Formula, Space group, Case, Method, Remark, Transition level above valence band (0/-1) [eV]
triclinic K7Ta2AgO9, "P-1, No. 2", Ta-on-K antisite, ML-r2SCAN with HSE06 band edges, further charges may be stable, 3.53
monoclinic BaY4Si5O17, "P2_1/m, No. 11", Mn-for-Y substitution, ML-r2SCAN with HSE06 band edges, further charges may be stable, 2.99